Machine-learning estimates for real and hypothetical materials:

| Compound | Symmetry | Case | Functional | Remark | Result |
|---|---|---|---|---|---|
| amorphous Sn23Se77 (at.%) | - | - | ML-r²SCAN+rVV10 | a learned potential made the glass | density ρ 4.71 g/cm3 |
| Hf | P63/mmc | dilute S solute | ML-r2SCAN meta-GGA | - | solution energy E_sol (elemental solute reference) -0.46 eV |
| Br4 Li2 Mg1 | Cmmm, #65 | substitutional Se on the Br site (Se_Br), Δμ at the growth limit of lowest defect ΔH_f | ML-r²SCAN with HSE06 band edges | further charges may be stable | defect formation enthalpy with the Fermi energy at midgap 0.62 eV |
| Cu(001) in contact with antifluorite-type Li2O(110) | - | - | ML-r²SCAN+rVV10 with HSE06 band edges | - | n-type barrier height 3.50 eV |
| Ba11 S26 Ta6 | P1, #1 | - | ML-r²SCAN+rVV10 | - | shear modulus 18.9 GPa |
| Fe6GaSn | Fm-3m | - | ML-r2SCAN meta-GGA | - | predicted electronic band gap 0.00 eV |
| HfNb2Re | Immm | (010) surface | ML-r2SCAN meta-GGA | - | E_vac − E_F 4.55 eV |
| P7 Sb3 Sn2 Zn5 | P1, #1 | substitutional Te on the Sb site (Te_Sb) | ML-r²SCAN with HSE06 band edges | further charges may be stable | (+1/0) defect level above the top of the valence band 0.86 eV |